Values estimated by a neural network for real and hypothetical materials (not first-principles results):

1. C5H5BrCuN3O2 (P21/c): ML-r2SCAN+rVV10 minimum lattice thermal conductivity κ_min 0.749 W/m-K
2. Ac2HgBi4 (C2/m): ML-r2SCAN+rVV10 (remark: probably metallic, and in good metals electrons carry most of the heat) minimum lattice thermal conductivity κ_min 0.294 W/m-K
3. In2GeO3 (Cmc21): ML-r2SCAN minimum lattice thermal conductivity κ_min 0.520 W/m-K
4. gadolinium nickelate (GdNiO3) (Pnma): ML-r2SCAN+U (remark: probably metallic, and in good metals electrons carry most of the heat) minimum lattice thermal conductivity κ_min 1.40 W/m-K
5. Y5In5Ge6As4Pt10 (Fmm2): ML-r2SCAN (remark: probably metallic, and in good metals electrons carry most of the heat) minimum lattice thermal conductivity κ_min 0.618 W/m-K
6. Ni4Fe2In5 (P2/m): ML-r2SCAN (remark: probably metallic, and in good metals electrons carry most of the heat) minimum lattice thermal conductivity κ_min 0.814 W/m-K
7. ZnAl2Si2O8 (P-4m2): ML-r2SCAN minimum lattice thermal conductivity κ_min 1.59 W/m-K
8. Mn4Cr4Ni3PdPt4 (Pmc21): ML-r2SCAN (remark: probably metallic, and in good metals electrons carry most of the heat) minimum lattice thermal conductivity κ_min 0.98 W/m-K
9. Sr3Ge6O9N4 (P3): ML-r2SCAN minimum lattice thermal conductivity κ_min 1.02 W/m-K
10. SnMn2O2(PO4)2 (Fddd): ML-r2SCAN+U minimum lattice thermal conductivity κ_min 1.77 W/m-K
11. Sc3Pd2PtGa3 (P-62m): ML-r2SCAN (remark: probably metallic, and in good metals electrons carry most of the heat) minimum lattice thermal conductivity κ_min 0.754 W/m-K
12. Ta2Ir2SnSi (Pm): ML-r2SCAN minimum lattice thermal conductivity κ_min 0.810 W/m-K
13. W5Mo4 (C2/m): ML-r2SCAN (remark: probably metallic, and in good metals electrons carry most of the heat) minimum lattice thermal conductivity κ_min 1.05 W/m-K
14. Ca2RhTiO6 (Fm-3m): ML-r2SCAN (remark: probably metallic, and in good metals electrons carry most of the heat) minimum lattice thermal conductivity κ_min 1.88 W/m-K
15. Sc2AlIr6Pb3 (P-3m1): ML-r2SCAN (remark: probably metallic, and in good metals electrons carry most of the heat) minimum lattice thermal conductivity κ_min 0.625 W/m-K
16. NiAu2F8 (P21/c): ML-r2SCAN+U minimum lattice thermal conductivity κ_min 0.592 W/m-K
17. Mg8ZnIn3Ga15Ag5 (P-4m2): ML-r2SCAN (remark: probably metallic, and in good metals electrons carry most of the heat) minimum lattice thermal conductivity κ_min 0.568 W/m-K
18. GaFeSbPt9 (P-4m2): ML-r2SCAN (remark: probably metallic, and in good metals electrons carry most of the heat) minimum lattice thermal conductivity κ_min 0.729 W/m-K
19. Y2PaNi2Ge3 (P4/nmm): ML-r2SCAN (remark: probably metallic, and in good metals electrons carry most of the heat) minimum lattice thermal conductivity κ_min 0.802 W/m-K
20. SrFeZn2Ga2 (P-3m1): ML-r2SCAN (remark: probably metallic, and in good metals electrons carry most of the heat) minimum lattice thermal conductivity κ_min 0.742 W/m-K
21. La3Ir8Sn (R3m): ML-r2SCAN (remark: probably metallic, and in good metals electrons carry most of the heat) minimum lattice thermal conductivity κ_min 0.582 W/m-K
22. Ba11LiGeN3 (Pm-3m): ML-r2SCAN+rVV10 (remark: probably metallic, and in good metals electrons carry most of the heat) minimum lattice thermal conductivity κ_min 0.267 W/m-K
23. MnGaNbTe4 (Cm): ML-r2SCAN (remark: probably metallic, and in good metals electrons carry most of the heat) minimum lattice thermal conductivity κ_min 0.396 W/m-K
24. Sc2AgCuP2 (P-6m2): ML-r2SCAN (remark: probably metallic, and in good metals electrons carry most of the heat) minimum lattice thermal conductivity κ_min 1.00 W/m-K
25. CeNi4B (P6/mmm): ML-r2SCAN (remark: probably metallic, and in good metals electrons carry most of the heat) minimum lattice thermal conductivity κ_min 1.21 W/m-K
26. K3Ag3Ta2S8 (C2/c): ML-r2SCAN+rVV10 minimum lattice thermal conductivity κ_min 0.360 W/m-K
27. ScP (Fm-3m): ML-r2SCAN+rVV10 (remark: probably metallic, and in good metals electrons carry most of the heat) minimum lattice thermal conductivity κ_min 1.33 W/m-K
28. BiAl2Se4 (P4/nnc): ML-r2SCAN minimum lattice thermal conductivity κ_min 0.444 W/m-K
29. HoCr2B6 (Immm): ML-r2SCAN (remark: probably metallic, and in good metals electrons carry most of the heat) minimum lattice thermal conductivity κ_min 2.43 W/m-K
30. Bi3BO6 (Pnma): ML-r2SCAN minimum lattice thermal conductivity κ_min 0.703 W/m-K
31. Li5Ca9(BO3)7F2 (P1): ML-r2SCAN minimum lattice thermal conductivity κ_min 1.60 W/m-K
32. ScAs2Sn (P312): ML-r2SCAN (remark: probably metallic, and in good metals electrons carry most of the heat) minimum lattice thermal conductivity κ_min 0.647 W/m-K